Output of a DFT surrogate for materials that may not exist.

Q: What does ML-HSE06 with spin–orbit coupling give for the Ge0.90625Sn0.09375/Zn0.875Mg0.125Se heterojunction, (110) orientation, at the in-plane lattice constant of Ge (remark: this method failed a lab check)?
A: The conduction band offset of Zn0.875Mg0.125Se with respect to Ge0.90625Sn0.09375 is 0.22 eV.

Q: What does ML-HSE06 with spin–orbit coupling give for the Si0.28125Ge0.71875/GaAs0.8125P0.1875 heterojunction, (001) orientation, at the in-plane lattice constant of Si (remark: this method failed a lab check)?
A: The conduction band offset of GaAs0.8125P0.1875 with respect to Si0.28125Ge0.71875 is 0.17 eV.

Task: estimate the ML-HSE06 with spin–orbit coupling result for the MgTe/Zn0.25Cd0.5625Mg0.1875Te heterojunction, (001) orientation, at the in-plane lattice constant of MgSe0.6875Te0.3125 (remark: this method failed a lab check).
Answer: conduction band offset of Zn0.25Cd0.5625Mg0.1875Te with respect to MgTe -0.65 eV

Task: estimate the ML-HSE06 with spin–orbit coupling result for the Si0.375Ge0.625/Si0.75Ge0.25 heterojunction, (001) orientation, at the in-plane lattice constant of Si (remark: this method failed a lab check).
Answer: conduction band offset of Si0.75Ge0.25 with respect to Si0.375Ge0.625 -0.14 eV